Machine-learning estimates, not calculations

{"formula": "hafnium oxide (HfO₂)", "sg": "Pca2₁, #29", "case": "Zr_Hf-Hᵢ", "xc": "surrogate HSE", "remark": "shallow levels aren't counted", "transition level above valence band (+1/-1) [eV]": 3.99}
{"formula": "α-quartz SiO₂", "case": "Cd_Si-Na_Si", "xc": "estimated HSE", "remark": "shallow levels aren't counted", "transition level above valence band (+1/0) [eV]": 1.37}
{"formula": "4H-SiC", "case": "Cl_C-O_C", "xc": "surrogate HSE", "remark": "shallow levels aren't counted", "transition level above valence band (+3/+2) [eV]": 1.92}
{"formula": "cubic In₂O₃", "case": "B_In-Ge_In", "xc": "estimated HSE", "remark": "shallow levels aren't counted", "transition level above valence band (+2/+1) [eV]": 0.58}
{"formula": "sapphire (Al₂O₃)", "case": "Ge_Al-Liᵢ", "xc": "ML-HSE", "remark": "shallow levels aren't counted", "transition level above valence band (0/-1) [eV]": 7.1}
{"formula": "h-BN", "sg": "P6₃/mmc, #194", "case": "Al_B-Sr_B", "xc": "estimated HSE", "remark": "shallow levels aren't counted", "transition level above valence band (+1/0) [eV]": 1.66}
{"formula": "A-La₂O₃", "case": "V_La-Coᵢ", "xc": "estimated HSE", "remark": "shallow levels aren't counted", "transition level above valence band (+2/0) [eV]": 1.14}
{"formula": "argutite (GeO₂)", "case": "W_Ge-Cᵢ", "xc": "ML-predicted HSE", "remark": "shallow levels aren't counted", "transition level above valence band (+6/+4) [eV]": 0.6}
{"formula": "monoclinic Ga₂O₃", "case": "Gaᵢ-Oᵢ", "xc": "ML-estimated HSE", "remark": "shallow levels aren't counted", "transition level above valence band (+3/+1) [eV]": 1.72}
{"formula": "ordered Hf₀.₅Zr₀.₅O₂", "sg": "Pc, #7", "case": "Li_Zr-Si_O, an ordered alloy", "xc": "ML-HSE", "remark": "shallow levels aren't counted", "transition level above valence band (+1/-1) [eV]": 3.62}
{"formula": "gallium nitride (GaN)", "case": "C_Ga-Lu_Ga", "xc": "ML-predicted HSE", "remark": "shallow levels aren't counted", "transition level above valence band (+1/0) [eV]": 3.04}
{"formula": "aluminum nitride (AlN)", "case": "Cl_N-Lu_Al", "xc": "estimated HSE", "remark": "shallow levels aren't counted", "transition level above valence band (+2/+1) [eV]": 4.53}